Values estimated by a neural network for possibly hypothetical materials (not calculations):

ML-r2SCAN+rVV10 run on Rh(111) in contact with Al-terminated Nb2AlC(0001) (211 MAX type) (remark: this method failed a lab check) finished: contact angle = 25 degrees
ML-r2SCAN+rVV10 and r2SCAN run on HgP2 (space group P63/mmc) finished: strongest infrared line = 152 cm-1